Estimates, from a fitted model

For each compound: ML-estimated thermal conductivity [W/(cm K)]; ML-estimated heat of formation [eV per atom]
SiP₇Ag₃: 0.016, -0.13
HgS₄N₃F₃: 0.012, -0.36
Cr0.2CuSn1.8S4: 0.012, -0.51
Li6PdSb: 0.27, -0.44
Mg₂AsPO₇: 0.042, -2.54
Au3Bi2Y: 0.15, -0.46
orthorhombic Na₈GeO₆ [#33]: 0.025, -1.76
Na₂HfTeO₆: 0.035, -2.33
AlVGe₂: 0.055, -0.22
Li₂PdSeO₆: 0.040, -1.25
cubic Yb₂Si₂Te₇ [#227]: 0.0076, -0.75
SrCdP2O7 [P21/c]: 0.016, -2.65
Cr₂CdWSe₆: 0.022, -0.63
NaZn₃Ge₂As₅: 0.017, -0.24
ZnGa2GeSe6: 0.016, -0.68
Na₂BeAl₂S₅: 0.019, -1.41
CaCS₃: 0.016, -0.98
monoclinic RbTl₃Te₂ [#12]: 0.0047, -0.52
hexagonal K₇Rb₀.₀₁Ag₀.₉₉W₄O₁₆ [#186]: 0.010, -2.19
YbCrCu₂: 0.21, -0.05
Te₀.₀₈Se₀.₉₂: 0.010, 0.02
Ca₄.₈Nd₀.₂P₃O₁₂F: 0.020, -3.36
N₂Ni: 0.32, 0.24
ordered Ba₁.₅Sr₂.₅CeO₆: 0.016, -3.27